Estimates, from a fitted model

Columns: ML-estimated thermal conductivity λ [W/(m K)]; ML-estimated Debye temperature [K]
SmNSb | 8.6 228
rhombohedral BaGa2Si0.08Ge0.92S6 (space group R3) | 0.90 275
ordered Sn0.5Ge0.5O2 | 36.9 614
Cu2Ni5P3 | 16.0 347
Na3Bi2Ga | 1.04 164
Na0.65Sn1.35In0.96O4 | 4.37 438
Fe2Si2S7 | 3.10 317
MnO3P | 3.74 469
Ho0.01Yb0.99SbO4 | 5.5 439
Al0.03Si2.97N3.71O0.22 | 33.3 933
CsAg5S3 | 0.228 164
TlOCl | 2.13 169
Ge0.6Sn0.4 | 8.9 278
K5Se2Br13 | 0.56 145
KSbTe2 | 0.80 163
cubic La4Ag12S13 (space group I-43m) | 0.494 201
ZnSiSb2 | 12.8 280
Mg2Ge0.99Si0.01 | 5.8 486
EuNi2As1.6P0.4 | 13.8 240
Te9O26 | 31.1 536
KCe(WO4)2 | 2.28 318
MnCS3 | 3.16 292
Si0.99O0.01 | 54 607
K5FeF7 | 1.59 329
YGaAs | 11.4 290
CsRb5Te3 | 0.94 113
LiY0.99Er0.01F4 | 5.6 429
MgZn3Ir2Se8 | 1.82 235
Ag0.9Au0.1ZnInSe3 | 0.83 197
CdCl0.34I1.66 | 0.69 129
Zr0.224Ti0.896Ir0.98Sb0.9 | 7.1 298
Eu2Si2O7 | 4.99 429